Estimates from a network trained on simulations for possibly hypothetical materials (not calculations).

formula & space group & method & hydrostatic bulk modulus [GPa] \\
\hline
IrAlTi$_{2}$ & Fm$\bar{3}$m & ML-DFT-r2SCAN & 180 \\